ML-r²SCAN gives Co8Fe2Ni4Y (11-22) (P-62m) a work function of 4.21 eV. ML-r²SCAN gives Pb and P on each other's sites in PbP3 (R-3m) (charge: 0) an energy to exchange two nearby atoms of 1.14 eV. ML-r²SCAN predicts that Ag2F6GaPd (P21) has a shear modulus of 15.6 GPa. ML-r2SCAN+rVV10 gives Rh (111) deposited on Ni2B (112) (remark: this method failed a lab check) a work of separation of 4.55 J/m².